ML-r2SCAN+rVV10 and r2SCAN predicts that SrLi₂Se₂ [No. 164] has a polaron mass for electrons of 0.71 mₑ.
ML-r²SCAN predicts that Sr₃Ga₂P₄ [No. 15] has a polaron mass for electrons of 0.84 mₑ.
ML-r²SCAN gives CuInSn₂O₈ [No. 15] a polaron mass for electrons of 5.5 mₑ.
ML-r2SCAN+rVV10 and r2SCAN gives PtGeBr₄ [No. 2] a polaron mass for electrons of 1.46 mₑ.
ML-r²SCAN predicts that Ba₂InBTeO₉ [No. 176] has a polaron mass for electrons of 0.97 mₑ.
ML-r2SCAN+rVV10 and r2SCAN predicts that Tl₂Sn₂O₅ [No. 15] has a polaron mass for electrons of 0.84 mₑ.
ML-r²SCAN predicts that Ba₈B₂PN₉ [No. 160] has a polaron mass for electrons of 1.79 mₑ.
ML-r²SCAN predicts that Zn₃RhAlO₆ [No. 160] has a polaron mass for electrons of 0.51 mₑ.
ML-r²SCAN predicts that TbVO4 [I41/amd] has a polaron mass for electrons of 2.05 mₑ.
ML-r²SCAN predicts that Hg₂ZnO₃ [No. 7] has a polaron mass for electrons of 0.343 mₑ.
ML-r²SCAN predicts that NaYGeO₄ [No. 62] has a polaron mass for electrons of 0.67 mₑ.
ML-r²SCAN predicts that SbScO₃ [No. 33] has a polaron mass for electrons of 1.94 mₑ.
ML-r²SCAN gives Tb₃Ta₂NbO₁₂ [No. 4] a polaron mass for electrons of 11.9 mₑ.
ML-r²SCAN predicts that V₂O₃(SO₄)₂ [No. 15] has a polaron mass for electrons of 11.7 mₑ.
ML-r2SCAN+rVV10 and r2SCAN predicts that HfSe₃ [No. 63] has a polaron mass for electrons of 0.43 mₑ.
ML-r²SCAN gives Sc₃AgGeS₇ [No. 173] a polaron mass for electrons of 1.56 mₑ.